Estimates, from a fitted model

Table. ML-estimated formation enthalpy [eV per atom].
FeCl, -0.8
Gd3O4, -3.8
Zr0.1Nb1.9N0.86, -0.8
Br6 Cd1 Tl4, -0.9
Sb₀.₀₅La₀.₉₅O₁.₉₅, -3.3
K1 Yb2, 0.00
CuPtSO6, -1.0
Rb3Ni4F11, -2.5
Ba3Li3Mg3Sb2As3, -1.0
Cl3 Eu1 F13 La1 O7, -1.9
Ta2S5, -1.0
Al1 Mn2 Nb1 (Fm3̄m), -0.35
YbFeOF4, -3.3
Au1 Si6, 0.00
KBBr4, -1.2
Hg3 O1, -0.18